Task: estimate the ML-RPBE result for the trigonal Zr7Tl2Ge7Pd16(0001) surface (P-3, No. 147).
Answer: CH3 adsorption energy (RPBE) 0.91 eV

Q: What does an ML model of the study of adsorption in HSE06+D4 (starting from r2SCAN's structures) give for the (111) surface of HfV2Pd3Au2O4 (P42/mmc)?
A: The ΔE_ads(OH) at the HSE06-D4 level is -1.13 eV.